Surrogate-model predictions for real and hypothetical materials (not simulated directly)

rhombohedral Cs4Li9Y3S13 in R-3, No. 148 by ML-r²SCAN → cohesive energy 3.95 eV/atom
tetragonal LiAg3In4Se8 in P-4, No. 81 by ML-r²SCAN → cohesive energy 3.15 eV/atom
MgGe5 in Pbcm by ML-r²SCAN → cohesive energy 3.49 eV/atom
orthorhombic LiRhSe2 in Pnma, No. 62 by ML-r²SCAN → cohesive energy 3.79 eV/atom
ScTi5V6B3Ir3 in P2/m by ML-r²SCAN → cohesive energy 5.93 eV/atom
hexagonal ScV2Fe2Co3 in P6, No. 168 by ML-r²SCAN → cohesive energy 4.71 eV/atom
V5B7 in P63/mmc by ML-r²SCAN → cohesive energy 6.39 eV/atom
tetragonal Pb2AlYb5Te8 in P4mm, No. 99 by ML-r²SCAN+rVV10 → cohesive energy 3.87 eV/atom
Ti8Si14SnGe in P1 by ML-r²SCAN → cohesive energy 5.06 eV/atom
monoclinic RbSnS4 in P2_1/c, No. 14 by ML-r²SCAN+rVV10 → cohesive energy 3.46 eV/atom
orthorhombic Ag3As2O7 in Pnma, No. 62 by ML-r²SCAN → cohesive energy 3.64 eV/atom
trigonal K4Nb2O7 in P-3m1, No. 164 by ML-r²SCAN+rVV10 → cohesive energy 5.41 eV/atom
monoclinic Sc2O2IBr in C2/m, No. 12 by ML-r²SCAN+rVV10 → cohesive energy 5.85 eV/atom
monoclinic Zn12Ga4Ni3Pd in P2_1/c, No. 14 by ML-r²SCAN → cohesive energy 2.51 eV/atom
Cr2Pd4Cu3 in C2/m by ML-r²SCAN → cohesive energy 4.03 eV/atom
orthorhombic Ba2Sc2Te5 in Immm, No. 71 by ML-r²SCAN → cohesive energy 4.26 eV/atom
tetragonal Hf2Ti3Al6Ni10Pd9 in I4/mmm, No. 139 by ML-r²SCAN → cohesive energy 5.07 eV/atom
cubic Ba2Sc2N3O in P-43m, No. 215 by ML-r²SCAN → cohesive energy 5.40 eV/atom
triclinic C24H26N6O4 in P-1, No. 2 by ML-r²SCAN+rVV10 → cohesive energy 4.92 eV/atom
ScNiCd6 in C2/m by ML-r²SCAN → cohesive energy 2.05 eV/atom
rhombohedral RbAg2BiCl6 in R3, No. 146 by ML-r²SCAN+rVV10 → cohesive energy 2.99 eV/atom
monoclinic YCo4Rh2Se11 in C2/m, No. 12 by ML-r²SCAN+rVV10 → cohesive energy 4.26 eV/atom
rhombohedral Zn5Ga2Cu7Ag4Sb2 in R-3, No. 148 by ML-r²SCAN → cohesive energy 2.84 eV/atom
tetragonal AgBeInS3 in I-42d, No. 122 by ML-r²SCAN+rVV10 → cohesive energy 3.90 eV/atom